Machine-learning estimates for real and hypothetical materials.

Cu4Pr3Zn4 (#71), (103)-oriented surface
functional: ML-r2SCAN
surface energy per unit area: 1.08 J/m^2

HgTe2 (Pnnm), (201) surface
functional: ML-r2SCAN
surface energy per unit area: 0.14 J/m^2

NNb4O3 (#223), (100)-oriented surface
functional: ML-r2SCAN
surface energy per unit area: 1.52 J/m^2

Zr3MgN (Cmcm), (010) surface
functional: ML-r2SCAN
surface energy per unit area: 1.44 J/m^2

F6GaInSr (#149), (11-20)-oriented surface
functional: ML-r2SCAN
surface energy per unit area: 0.27 J/m^2

Ir2Sb (#227), (100)-oriented surface
functional: ML-r2SCAN
surface energy per unit area: 1.34 J/m^2

AlCuGaLiSe4 (#82), (001)-oriented surface
functional: ML-r2SCAN+rVV10
surface energy per unit area: 0.77 J/m^2

N3TaW (#160), (01-18)-oriented surface
functional: ML-r2SCAN
surface energy per unit area: 2.54 J/m^2